Machine-learning estimates, not calculations

Compound	Symmetry	Case	Theory	Result
beta-Ga2O3	C2/m	Mo on Ga's site next to interstitial H	surrogate HSE	binding energy (positive if they attract) (Fermi level at the conduction band's bottom) 0.1 eV
hexagonal gallium mononitride	-	lanthanum–tungsten complex (La$_\text{Ga}$–W$_\text{Ga}$)	ML-HSE	binding energy (positive if they attract) (La_Ga(0) + W_Ga(0) → La_Ga–W_Ga(0)) 0.3 eV
tungstenite (tungsten(IV) sulfide)	No. 194	aluminum–indium complex (Al$_\text{W}$–In$_\text{W}$)	surrogate HSE	binding energy (positive if they attract) (Al_W(-1) + In_W(-1) + h⁺ → Al_W–In_W(-1)) -0.04 eV
zinc blende indium monophosphide	-	potassium–iron complex (K$_\text{In}$–Fe$_\text{i}$)	surrogate HSE	binding energy (positive if they attract) (K_In(-1) + Fe_i(+1) → K_In–Fe_i(0)) 1.31 eV
4H-carborundum	-	fluorine–nitrogen complex (F$_\text{C}$–N$_\text{Si}$)	ML-estimated HSE	binding energy (positive if they attract) (Fermi level at the valence band's top) 0.24 eV
diamond cubic Si	Fd-3m	interstitial Cl next to interstitial Cu	ML-predicted HSE	binding energy (positive if they attract) (Fermi level at the conduction band's bottom) 0.88 eV
β-Si3N4	P63/m	Ca on Si's site next to La on Si's site	ML-HSE	binding energy (positive if they attract) (between neutral defects) 1.31 eV
θ-Al2O3	C2/m	interstitial Co next to interstitial N	surrogate HSE	binding energy (positive if they attract) (Co_i(+2) + N_i(+2) → Co_i–N_i(+4)) -1.77 eV
anatase titanium(IV) oxide	-	aluminum–bromine complex (Al$_\text{Ti}$–Br$_\text{O}$)	surrogate HSE	binding energy (positive if they attract) (Al_Ti(-1) + Br_O(+1) → Al_Ti–Br_O(0)) 0.49 eV
wurtzite aluminium nitride	No. 186	indium–molybdenum complex (In$_\text{Al}$–Mo$_\text{Al}$)	ML-predicted HSE	binding energy (positive if they attract) (In_Al(0) + Mo_Al(-2) → In_Al–Mo_Al(-2)) 0.17 eV
HfSiO$_{4}$ (hafnium(IV) silicate)	No. 141	tellurium–titanium complex (Te$_\text{O}$–Ti$_\text{Si}$)	ML-HSE	binding energy (positive if they attract) (Fermi level at mid-gap) 0.66 eV
monoclinic ZrO2	P21/c	Cl on O's site next to In on Zr's site	estimated HSE	binding energy (positive if they attract) (Fermi level at mid-gap) 0.88 eV